# A fitted model's guesses for materials that may not exist (not calculations)

When Y12Ga2BiAs8 (Imm2, no. 44) is calculated with ML-r²SCAN, the imaginary dielectric function ε_2 (interband only) at 0.75 eV is 16.2.
When Zr3BiSb (C2/m, no. 12) is calculated with ML-r²SCAN, the imaginary dielectric function ε_2 (interband only) at 0.75 eV is 38.6.
When Ti6AgPt (I4/mmm, no. 139) is calculated with ML-r²SCAN, the imaginary dielectric function ε_2 (interband only) at 0.75 eV is 59.
When Mg6Pd5Au (Cmmm, no. 65) is calculated with ML-r²SCAN, the imaginary dielectric function ε_2 (interband only) at 0.75 eV is 22.7.
When YNiAlSi (P-3m1) is calculated with ML-r²SCAN, the imaginary dielectric function ε_2 (interband only) at 0.75 eV is 21.3.
We ran ML-r²SCAN on PbRuO4 (Cmmm) and found that its imaginary dielectric function ε_2 (interband only) at 0.75 eV is 5.2.
We ran ML-r²SCAN on CaCu3Ru4O12 (Im-3) and found that its imaginary dielectric function ε_2 (interband only) at 0.75 eV is 9.9.
When MgRhCuZn (Pmmm, no. 47) is calculated with ML-r²SCAN, the imaginary dielectric function ε_2 (interband only) at 0.75 eV is 34.8.
We ran ML-r²SCAN on Sr2Cr3Ga4Ge (P-4m2, no. 115) and found that its imaginary dielectric function ε_2 (interband only) at 0.75 eV is 29.7.
When Sr2Ta2O5N (P4/mmm) is calculated with ML-r²SCAN, the imaginary dielectric function ε_2 (interband only) at 0.75 eV is 0.292.
We ran ML-r²SCAN on Ti4Ag5PbAu5 (Pm, no. 6) and found that its imaginary dielectric function ε_2 (interband only) at 0.75 eV is 42.8.
When ScRuSnGa (Pmmm, no. 47) is calculated with ML-r²SCAN, the imaginary dielectric function ε_2 (interband only) at 0.75 eV is 26.6.
When YRh2Cu3 (P6/mmm, no. 191) is calculated with ML-r²SCAN, the imaginary dielectric function ε_2 (interband only) at 0.75 eV is 57.
When ordered Fe3Mg0.25Zn0.75 (P4/mmm, no. 123) is calculated with ML-r²SCAN, the imaginary dielectric function ε_2 (interband only) at 0.75 eV is 50.7.
We ran ML-r²SCAN on TiNbVAl (F-43m, no. 216) and found that its imaginary dielectric function ε_2 (interband only) at 0.75 eV is 32.5.
When La4SnIr3 (Pmm2, no. 25) is calculated with ML-r²SCAN, the imaginary dielectric function ε_2 (interband only) at 0.75 eV is 36.3.
We ran ML-r²SCAN on Ni2IrPd10Pt3 (Pbam, no. 55) and found that its imaginary dielectric function ε_2 (interband only) at 0.75 eV is 92.
When Sr6Zn2Bi (Immm) is calculated with ML-r²SCAN, the imaginary dielectric function ε_2 (interband only) at 0.75 eV is 31.4.
We ran ML-r²SCAN on Mg2Rh3Si (Cmmm, no. 65) and found that its imaginary dielectric function ε_2 (interband only) at 0.75 eV is 27.6.
When Ho4Sb3Te (Pmmm, no. 47) is calculated with ML-r2SCAN+rVV10, the imaginary dielectric function ε_2 (interband only) at 0.75 eV is 1.56.
When Mg3Fe2As2Pd3Au2 (Cmmm, no. 65) is calculated with ML-r²SCAN, the imaginary dielectric function ε_2 (interband only) at 0.75 eV is 42.0.
We ran ML-r²SCAN on Ga3Cu4Sn6Sb3Au8 (I4/mmm, no. 139) and found that its imaginary dielectric function ε_2 (interband only) at 0.75 eV is 75.
We ran ML-r2SCAN+rVV10 on ordered AcTe0.2Se0.8 (C2/m, no. 12) and found that its imaginary dielectric function ε_2 (interband only) at 0.75 eV is 8.9.
When MgTiNiPt (F-43m) is calculated with ML-r²SCAN, the imaginary dielectric function ε_2 (interband only) at 0.75 eV is 76.